Surrogate-model predictions for real and hypothetical materials:

Compound & Symmetry & Functional & Remark & Result \\
\hline
MgAs2N4 & R-3 & ML-DFT (r2SCAN) & - & rigidity modulus 65 GPa \\
N impurity in W at T = 600 K & - & ML-DFT (r2SCAN) & - & free energy of grain boundary segregation -2.84 eV \\
HgI$_{2}$ (001) grown on InF$_{3}$ (10-14) & - & ML-r2SCAN+rVV10 & this method failed a lab check & separation work 0.33 J/m^2 \\
CaMg$_{2}$Bi$_{2}$ (0001) grown on PdGe (101) & - & ML-r2SCAN+rVV10 & this method failed a lab check & separation work 1.51 J/m^2 \\
MnSb$_{4}$S$_{12}$ & P2$_{1}$, No. 4 & ML-r2SCAN+U & - & CBM effective mass 2.59 m_e \\
interface between Sn$_{3}$Cr and a-SiO$_{2}$ & - & ML-DFT (r2SCAN) & a learned potential made the glass; this method failed a lab check & EWF 4.17 eV \\
crystalline TiZrN2 on amorphous HfSiO4 & - & ML-DFT (r2SCAN) & a learned potential made the glass & W$_{sep}$ (unrelaxed) 1.33 J/m^2 \\
GaAs$_{1-x}$P$_{x}$ (x = 0.375)–In$_{x}$Al$_{1-x}$As (x = 0.75) heterointerface, strained to InP (001) & - & ML-HSE06+SOC & this method failed a lab check & conduction-band offset (In$_{0.75}$Al$_{0.25}$As minus GaAs$_{0.625}$P$_{0.375}$) -0.20 eV \\
bilayer Nb2AsTe2 & - & ML-r2SCAN+rVV10 & this method failed a lab check & interfacial work of separation 0.393 J/m^2 \\
MoSi$_{2}$ (001)/Bi$_{2}$Te$_{2}$Se (0001) interface & - & ML-r2SCAN+rVV10 with HSE06 band edges & this method failed a lab check & n-type Schottky barrier -0.76 eV \\
antimony telluride iodide & P6$_{3}$/m, No. 176 & ML-DD-RSH-CAM with spin-orbit coupling & - & estimated band gap 1.21 eV \\
Sr$_{21}$Y$_{8}$Ge$_{5}$P$_{8}$ & I-4, No. 82 & ML-DFT (PBEsol) & - & ρ(300 K) 183 μΩ·cm \\
amorphous Co$_{0.53}$Zr$_{0.22}$P$_{0.17}$Si$_{0.08}$ & - & ML-DFT (r2SCAN) & a learned potential made the glass & formation energy per atom (E$_{form}$) -0.48 eV/atom \\
tantalum digermanide(10-11) slab & P6$_{2}$22, No. 180 & ML-DFT (r2SCAN) & - & surface energy σ 1.42 J/m^2 \\
BaHf$_{x}$Ge$_{1-x}$O$_{3}$ (x = 0.75)–CaSnO$_{3}$ heterointerface, strained to LSAT (001) & - & an ML model of a dielectric-dependent hybrid+SOC & this method failed a lab check & conduction-band offset (CaSnO$_{3}$ minus BaHf$_{0.75}$Ge$_{0.25}$O$_{3}$) -1.15 eV \\
Cs15RbPb8Br12Cl36 & Pmm2 & ML-DFT (r2SCAN) & - & rigidity modulus 5.3 GPa \\